## Th3TaY2TcNiC4 [P4mm]
ML-GGA-PBEsol results
estimated VBM–CBM gap: 0.00 eV

## NaNbO3/LaScO3 on K0.5Ag0.5TaO3(001)
an ML model of a dielectric-dependent hybrid + SOC results
remark: this method failed a lab check
conduction band offset Ec(LaScO3) − Ec(NaNbO3): 2.99 eV

## junction between BaTiO3 and NaTaxSb1−xO3 (x = 0.5), strained to SrTiO3 (001)
an ML model of a dielectric-dependent hybrid + SOC results
remark: this method failed a lab check
conduction band offset Ec(NaTa0.5Sb0.5O3) − Ec(BaTiO3): 1.13 eV

## junction between Al0.4375Ga0.5625P0.6875Sb0.3125 and InxAl1−xAs (x = 0.25), strained to Si0.96875Sn0.03125 (110)
ML-HSE06 + SOC results
remark: this method failed a lab check
conduction band offset Ec(In0.25Al0.75As) − Ec(Al0.4375Ga0.5625P0.6875Sb0.3125): -0.09 eV

## amorphous In4Ge3Te93
ML-r2SCAN with HSE06's shift results
remark: a learned potential made the glass; this method failed a lab check
estimated Tauc bandgap Eg: 0.51 eV

## Ti6WSn [Amm2]
ML-r2SCAN, from the Fermi surface results
average unscreened plasma frequency: 1.98 eV

## C2CaNiO6 [R-3], evaluated at temperature T = 300 K
ML-r2SCAN+U results
lattice thermal conductivity without isotope scattering: 7.0 W m⁻¹ K⁻¹

## lanthanum cobalt palladium oxide La2Co3Pd3O8 [R-3m], (11-20) surface
ML-r²SCAN results
E_vac − EF: 4.03 eV